| crystal | space group | functional | refractive index at long wavelengths |
|---|---|---|---|
| monoclinic Pb2GeO9As2 | P2_1/c | ML-r²SCAN shifted to the HSE06 gap | 1.96 |
| Gd2MoO6 | Pbca | ML-r²SCAN shifted to the HSE06 gap | 2.19 |
| triclinic N30H22 | P-1 | ML-r²SCAN+rVV10 shifted to the HSE06 gap | 1.66 |
| Rb2Ge2O5 | Ccc2 | ML-r²SCAN shifted to the HSE06 gap | 1.63 |